ML-r2SCAN with HSE06 band edges gives a carbon substitutional on oxygen in Li2O2 (P-62m, no. 189) (remark: further charges may be stable) a transition level above valence band (0/-1) of 3.65 eV.
ML-HSE gives Ca4MnZnO6 (Cmce) an electronic permittivity of 3.72.
ML-HSE06 + spin-orbit coupling predicts that the In0.75Ga0.25As0.5Sb0.5/GaSb heterojunction (substrate: GaSb(001)) (remark: this method failed a lab check) has a hole barrier from the first layer into the second of -0.17 eV.
ML-HSE predicts that a dysprosium substitutional on cadmium in SnCdAg2S4 (I-42m, no. 121) (remark: further charges may be stable; 4f levels left out) has a transition level above valence band (+1/0) of 1.29 eV.
ML-HSE predicts that a carbon substitutional on oxygen in In2SrO4 (Pnma, no. 62) (remark: further charges may be stable) has a transition level above valence band (0/-1) of 2.78 eV.
ML-r2SCAN+rVV10 gives PtCdSeO6 in bilayer form (remark: this method failed a lab check) a work of separation of 0.458 J/m².
ML-r²SCAN gives Fe0.67P0.17Co0.11B0.05 amorphous alloy (remark: a learned potential made the glass; the modulus is about 15% above a fully relaxed glass's) a Young's modulus of 151 GPa.
ML-r2SCAN+U gives Co2FeMgO4 (Pbcn, no. 60) a formation energy of -1.72 eV/atom.